Sulfur in an interstitial position in ScSbP<sub>6</sub>Ir<sub>4</sub> [F-43m] (under the most favorable growth conditions for the defect) was studied in ML-r2SCAN with HSE06 band edges (remark: further charges may be stable), where its defect formation enthalpy with the Fermi energy at midgap equals 2.4 eV.

Magnesium on the copper site in CuGePS [R3m] (under the most favorable growth conditions for the defect) was studied in ML-r2SCAN with HSE06 band edges (remark: further charges may be stable), where its defect formation enthalpy with the Fermi energy at midgap equals 0.9 eV.

Within ML-r2SCAN with HSE06 band edges, F on Se's site in MgZn2Se3 [Cc] (in the growth that favours it most) (remark: further charges may be stable) is found to have a defect formation enthalpy with the Fermi energy at midgap of 1.4 eV.

A native hydrogen interstitial in C<sub>5</sub>H<sub>8</sub>N<sub>2</sub>O<sub>3</sub> [P2<sub>1</sub>] (under the most favorable growth conditions for the defect) was studied in ML-r2SCAN with HSE06 band edges (remark: further charges may be stable), where its defect formation enthalpy with the Fermi energy at midgap equals 1.5 eV.

A missing zinc atom in AgZn<sub>2</sub>AlTe<sub>4</sub> [I-42m] (under the most favorable growth conditions for the defect) was studied in ML-r2SCAN with HSE06 band edges (remark: further charges may be stable), where its defect formation enthalpy with the Fermi energy at midgap equals 0.2 eV.

Aluminum on the zinc site in zinc selenide [P6<sub>3</sub>mc] was studied in an ML model of the study of a defect (r2SCAN, against HSE06's band edges, with one trapped carrier's self-interaction removed) (remark: further charges may be stable), where its mid-gap defect formation energy in the most favourable chemical-potential limit equals -0.3 eV.

Within an ML model of the study of a defect (r2SCAN+rVV10, against HSE06's band edges), Ga on As's site in GeAs2Se4 [R-3m] (remark: further charges may be stable) is found to have a mid-gap defect formation energy in the most favourable chemical-potential limit of 0.2 eV.

A native hafnium interstitial in K<sub>2</sub>Hf<sub>2</sub>O<sub>5</sub> [Pnna] (under the most favorable growth conditions for the defect) was studied in ML-r2SCAN with HSE06 band edges (remark: further charges may be stable), where its defect formation enthalpy with the Fermi energy at midgap equals 0.8 eV.

A missing tellurium atom in Mg<sub>12</sub>Zn<sub>3</sub>NbTe<sub>16</sub> [I-42m] (under the most favorable growth conditions for the defect) was studied in ML-r2SCAN with HSE06 band edges (remark: further charges may be stable), where its defect formation enthalpy with the Fermi energy at midgap equals 2.6 eV.

Within an ML model of the study of a defect (r2SCAN, against HSE06's band edges), chlorine on the sulfur site in Cs<sub>2</sub>PdSi<sub>5</sub>S<sub>12</sub> [I4/mcm] (remark: further charges may be stable) is found to have a mid-gap defect formation energy in the most favourable chemical-potential limit of 1.4 eV.

Within an ML model of the study of a defect (r2SCAN, against HSE06's band edges), interstitial Mg in AgCd2AlS4 [I-42m] (remark: further charges may be stable) is found to have a mid-gap defect formation energy in the most favourable chemical-potential limit of 2.2 eV.

Aluminum on the zinc site in ZnInS<sub>2</sub>Cl [I-4] was studied in an ML model of the study of a defect (r2SCAN, against HSE06's band edges, with one trapped carrier's self-interaction removed) (remark: further charges may be stable), where its mid-gap defect formation energy in the most favourable chemical-potential limit equals -0.3 eV.

Within an ML model of the study of a defect (r2SCAN, against HSE06's band edges, with one trapped carrier's self-interaction removed), Na on Mg's site in Mg2SiO4 [Imma] (remark: further charges may be stable) is found to have a mid-gap defect formation energy in the most favourable chemical-potential limit of 0.3 eV.

Within an ML model of the study of a defect (r2SCAN, against HSE06's band edges), phosphorus in an interstitial position in dicalcium silicate [Fddd] (remark: further charges may be stable) is found to have a mid-gap defect formation energy in the most favourable chemical-potential limit of 4.5 eV.

Within ML-r2SCAN with HSE06 band edges, Ga vacancy in Sr2GaNiN3 [Pmc21] (in the growth that favours it most) (remark: further charges may be stable) is found to have a defect formation enthalpy with the Fermi energy at midgap of 3.3 eV.

Iron on the tin site in Ba<sub>2</sub>Sn [Pnma] (under the most favorable growth conditions for the defect) was studied in ML-r2SCAN with HSE06 band edges (remark: further charges may be stable), where its defect formation enthalpy with the Fermi energy at midgap equals 1.5 eV.